Output of a DFT surrogate for possibly hypothetical materials:

## SrMn3O4 in P4/mmm
ML-r2SCAN+U results
ΔEf: -2.19 eV per atom

## 1L h-BN in contact with ZrTe2
ML-r2SCAN+rVV10 results
energy per unit area to separate the interface into unrelaxed slabs: 0.25 J/m²

## Al0.875Ga0.125As0.0625P0.9375/Al0.875Ga0.125As0.8125P0.1875 heterostructure on a (001) GaAs substrate
ML-HSE06 + SOC results
remark: this method failed a lab check
hole barrier from the first layer into the second layer: -0.24 eV

## MgLa4Al4TiO15 in Pmma
ML-r2SCAN meta-GGA results
mh: 2.13 m0

## monolayer BiOI on Sn(100)
ML-r2SCAN+rVV10 with HSE06 band edges results
remark: this method failed a lab check
electron injection barrier: -0.34 eV

## Cu9Al3Ge in P-1
ML-r2SCAN meta-GGA results
estimated electronic band gap: 0.00 eV

## Li4Sb2S6 in P-3m1, at 300 K
ML-r2SCAN meta-GGA results
κ_lat without phonon-isotope scattering: 1.48 W/(m K)

## MgCdSn2As4 in I-4
ML-r2SCAN meta-GGA results
optical permittivity ε_opt: 11.8

## Os3Sn2 in P-6m2
ML-r2SCAN meta-GGA results
ΔEf: 0.26 eV per atom

## β-(Al0.625Ga0.375)2O3/β-Al1.25In0.25Ga0.5O3 heterostructure on a (−201) β-Al1.25In0.5Ga0.25O3 substrate
an ML model of a dielectric-dependent hybrid + SOC results
remark: this method failed a lab check
electron barrier from the first layer into the second layer: -0.22 eV

## CoDy2O4 in Pnma
ML-PBE0 results
ε(0): 13.9

## Ni2B/GaN(0001) stack
ML-r2SCAN with HSE06 band edges results
remark: this method failed a lab check
electron injection barrier: 1.27 eV

## Cs2BaP2O7 in P21/c
ML-r2SCAN meta-GGA results
estimated electronic band gap: 5.53 eV

## CaGeN2 in Pna21, germanium self-interstitial
ML-r2SCAN with HSE06 band edges results
remark: further charges may be stable
(+/0) donor level above the valence band: 2.54 eV

## Yb3Si5 in P-62m, (11-21)-oriented surface
ML-r2SCAN meta-GGA results
work function φ: 3.80 eV

## Zr2RuSb2 in F-43m
ML-HSE06 hybrid DFT results
estimated electronic band gap: 0.68 eV

## Sc(0001) on LaScO3(100) (orthorhombic perovskite structure)
ML-r2SCAN+rVV10 with HSE06 band edges results
electron injection barrier: 1.14 eV

## 1L WSi2N4 in contact with TiN(100)
ML-r2SCAN+rVV10 with HSE06 band edges results
remark: this method failed a lab check
electron injection barrier: 0.08 eV

## Te3MoO8 in P1
ML-r2SCAN meta-GGA results
remark: without LO-TO splitting
maximum zone-center phonon frequency (no LO-TO splitting): 866 cm-1

## PrHf3As4 in Cmmm
ML-r2SCAN+rVV10 results
rigidity modulus: 69 GPa

## BaZnCr(PO4)2 in P-1, (001)-oriented surface, from the bulk band edges
ML-r2SCAN+U results
ionisation energy: 3.38 eV

## ZnInBrOF8 in Amm2
ML-r2SCAN+rVV10 results
mh: 7.2 m0

## Zr6O11 in Pmm2, (001) surface
ML-r2SCAN meta-GGA results
ionisation energy: 4.12 eV

## LaZn2 in P63/mmc, (10-13)-oriented surface
ML-r2SCAN meta-GGA results
γ_surf: 0.97 J/m²

## CdInAsTe in R3m, temperature: 300 K
ML-r2SCAN+rVV10 results
κ_lat without phonon-isotope scattering: 6.6 W/(m K)

## BaBi2S4 in Cmcm, (130)-oriented surface, from the bulk band edges
ML-r2SCAN+rVV10 results
ionisation energy: 4.74 eV

## C6H10O3 in P-1, temperature: 300 K
ML-r2SCAN meta-GGA results
κ_lat without phonon-isotope scattering: 1.70 W/(m K)

## TbNiZn in P-62m, (0001)-oriented surface
ML-RPBE results
RPBE-calculated adsorption energy E_ads for CO: -1.67 eV

## MgIn2O4 in Pnma, neutral indium vacancy, In-rich conditions
ML-r2SCAN meta-GGA results
E_form: 8.18 eV

## La3Ho3Mn6Hg3Pd2 in Amm2
ML-DFT (PBEsol) results
K0: 80 GPa

## matlockite-structured BiOCl(001)/Tl(0001) interface
ML-r2SCAN+rVV10 with HSE06 band edges results
electron injection barrier: -0.22 eV

## MgFe9Si2Pd6Pt5 in P-4m2, (001)-oriented surface
ML-r2SCAN meta-GGA results
work function φ: 3.83 eV